crystal  space group  theory  result
Tm$_{20}$VWSe$_2$S$_{40}$  I4/mmm  ML-r2SCAN+U+rVV10 and HSE06  C$_{11}$ 129 GPa
LaAl$_{47}$Sc$_{16}$  I4/mmm  ML-r²SCAN  tensile modulus 168 GPa
Mg$_3$Be$_3$Cd$_2$Te$_2$O$_6$  Pna2$_1$  ML-r²SCAN  maximum thickness-shear-mode (TSM) coupling coefficient k² 2.8 %
KNaAl$_2$Te$_2$S$_2$  C2/c  ML-r2SCAN+rVV10 and r2SCAN  total IR intensity 2413 km/mol